Properties predicted by machine learning for real and hypothetical materials:

When manganese in tungsten at 750 K is calculated with ML-r2SCAN, the free energy of segregation to grain boundaries is -0.63 eV.

When P2/c InNbO4(110) on Pnma LaScO3(001) is calculated with ML-r2SCAN+rVV10 (remark: this method failed a lab check), the work of separation is 2.03 J/m².

We ran ML-r2SCAN on Hf at infinite dilution in zirconium (Zr) in P6_3/mmc, no. 194 and found that its heat of solution from its element is 0.12 eV.

We ran ML-r2SCAN+rVV10 on GaIn3LiP3SSe in P2, no. 3 and found that its mean lattice thermal conductivity with one isotope of each element at 300 K by the Boltzmann equation in r2SCAN is 11.7 W/(m K).

We ran ML-r2SCAN+rVV10 with HSE06 band edges on I4/mcm CoSn2(100) on R-3m B6As(10-11) (remark: this method failed a lab check) and found that its electron barrier is 1.69 eV.

We ran ML-r2SCAN+U+rVV10 on Cs3NaFe2I8 in C2/m and found that its hole mass is 6.0 m_e.

We ran ML-r2SCAN with HSE06 band edges on NiB/GaN (0001) (remark: this method failed a lab check) and found that its electron barrier is 1.40 eV.

We ran ML-r2SCAN on AuCu5Ge4Ni4Y2 in P4/nmm, no. 129 and found that its formation energy is -0.40 eV per atom.

When LaPt2 (111)/Rb2PtC2 (10-10) is calculated with ML-r2SCAN+rVV10 (remark: this method failed a lab check), the work of separation is 1.05 J/m².

We ran ML-r2SCAN+rVV10 on the IOCl bilayer (remark: this method failed a lab check) and found that its work of separation is 0.263 J/m².

When amorphous Se0.46Te0.38Si0.16 is calculated with ML-r2SCAN with HSE06's shift (remark: a learned potential made the glass; this method failed a lab check), the estimated Tauc gap is 0.97 eV.

When OsS32Ti15 in Cm, no. 8 is calculated with ML-r2SCAN+rVV10, the bulk modulus is 50.0 GPa.